Surrogate-model predictions

## 4H-silicon carbide (P6_3mc, hexagonal), aluminum–tin complex (Al_C–Sn_Si)
estimated HSE06 results
remark: shallow levels aren't counted
(+/2+) charge transition level below the CBM: 2.76 eV